These calculated values have been blurred a little, so none is exact

BN in F-43m, Ga migration by the interstitial mechanism, zinc-blende, charge +1 by approximate r2SCAN => migration barrier (in all three dimensions) 5.4 eV